Formula	Symmetry	Functional	Speed of sound (transverse waves) [km s⁻¹]
NaSrGaO3	P2_1/c	ML-r²SCAN	3.02
Co3WMg2	Cmmm	ML-r²SCAN	3.10
In8Al	Immm	ML-r²SCAN	0.967
TaWRu2	P4/mmm	ML-r²SCAN	2.76
Cr3FeRhO12	P-1	ML-r2SCAN+U	2.66
GdMn2Al20	Fd-3m	ML-r²SCAN	4.04
BaBe(BS3)F	P-6	ML-r²SCAN	2.79
Gd3SbO7	Cmcm	ML-r²SCAN	3.40
CoNi2In3	Cmmm	ML-r²SCAN	2.48
MgF6Sb	Fm-3m	ML-r²SCAN	3.03
La3Ca2	R-3m	ML-r²SCAN	1.75
Pb3MnSb2O6	P-3m1	ML-r2SCAN+U	1.68